Values estimated by a neural network for known or invented materials (not first-principles results)

Crystal; Functional; Remark; ε(0)
Si26B21N31H22 glass (2.124 g/cm3); ML-DFT-r2SCAN; a learned potential made the glass; 7.5
amorphous Sn50Al29Te21 oxide; ML-DFT-r2SCAN; a learned potential made the glass; 13.3
amorphous Al48Ba27Si25 oxide; ML-DFT-r2SCAN; a learned potential made the glass; 8.9
68Ta2O5·32Na2O glass; ML-DFT-r2SCAN; a learned potential made the glass; 15.8